compound	space group	functional	arithmetic mean of the phonon frequencies [cm⁻¹]
Eu3H14Ir3	P21/c	ML-r2SCAN	792
K2IrC2	P-3m1, trigonal	ML-r2SCAN	323
MgCa3O4	P-43m, cubic	ML-r2SCAN	321
AgCo2S3	P-3m1, trigonal	ML-r2SCAN	238
Rb2CaSe2	Ibam	ML-r2SCAN+rVV10	106
Y5ON4	Pc, monoclinic	ML-r2SCAN+rVV10	298
Li2NiHfF8	I41/amd, tetragonal	ML-r2SCAN	304
ordered Ba0.5Ca0.5MoO4	I-4m2, tetragonal	ML-r2SCAN	349
Cd4GeSe5	Cmm2, orthorhombic	ML-r2SCAN+rVV10	121
magnesium indium telluride	P-42m, tetragonal	ML-r2SCAN+rVV10	121
Lu2O2Se	P-3m1	ML-r2SCAN	253
ordered Tl2Te0.5Se0.5S2	P21/c, monoclinic	ML-r2SCAN+rVV10	116
Ce2MnAlSe4	I-4, tetragonal	ML-r2SCAN+rVV10	143
HfNBr	Pmmn	ML-r2SCAN+rVV10	274
Rb2CeAs2	I422, tetragonal	ML-r2SCAN	99
Sr3Mo2O8	C2	ML-r2SCAN+U	310